Machine-learning estimates, not calculations

ML-estimated HSE06 predicts that the C_O substitutional defect immediately neighbouring the V_Ga defect in β-Ga2O3 (remark: shallow levels aren't counted) has a ε(+4/+3) above the valence band maximum of 1.6 eV.
ML-predicted HSE06 predicts that B at a site normally held by Ge as a nearest neighbour of a single F interstitial in quartz-type GeO2 (remark: shallow levels aren't counted) has a ε(-1/-2) above the valence band maximum of 3.53 eV.
estimated HSE06 predicts that a S_O substitution next to a K interstitial in polar orthorhombic HfO2 [Pca21] (remark: shallow levels aren't counted) has a transition level above valence band (+7/+5) of 0.69 eV.
ML-predicted HSE06 predicts that Ta at a site normally held by Zn with one C atom in place of a host O atom as its nearest neighbour in B4 ZnO (remark: shallow levels aren't counted) has a +2/+1 charge-state transition energy above the VBM of 1.75 eV.